Rough figures, taken from calculations and perturbed at random

bixbyite Y2O3, substitutional Ca on the Y site as a nearest neighbour of the Y monovacancy by approximate HSE06 (remark: the host may rearrange around Ca_Y–v_Y(-1)) -> energy lowering upon pairing, Ca_Y(-1) + v_Y(0) → Ca_Y–v_Y(-1) 0.49 eV
monoclinic HfO2, vacancy on the O site beside substitutional In on the Hf sublattice by approximate HSE06 -> binding energy (positive if they attract) (In_Hf(-1) + v_O(-2) → In_Hf–v_O(-3)) 1.64 eV